Rough figures, taken from calculations and perturbed at random

approximate hybrid DFT (HSE06) predicts that Al incorporated on the Si sublattice next to O incorporated on the C sublattice in 4H-silicon carbide has a binding energy (positive if they attract) (Al_Si(-1) + O_C(+1) → Al_Si–O_C(0)) of 1.34 eV.
approximate hybrid DFT (HSE06) predicts that Ta incorporated on the Hf sublattice next to Zr incorporated on the Hf sublattice in m-hafnium oxide has a binding energy (positive if they attract) (Fermi level at the host's own trapped hole's level) of -0.19 eV.
approximate hybrid DFT (HSE06) predicts that C incorporated on the N sublattice next to C incorporated on the N sublattice in wurtzite aluminum nitride in P63mc has a binding energy (positive if they attract) (between neutral defects) of 0.18 eV.
approximate hybrid DFT (HSE06) predicts that C incorporated on the Si sublattice next to a Na interstitial defect in α-quartz silica (remark: C_Si–Na_i can rearrange into a lower defect) has a binding energy (positive if they attract) (between neutral defects) of 1.92 eV.
approximate hybrid DFT (HSE06) predicts that Hf incorporated on the Al sublattice next to a H interstitial defect in θ-alumina in C2/m has a binding energy (positive if they attract) (Hf_Al(-1) + H_i(-1) → Hf_Al–H_i(-2)) of -0.02 eV.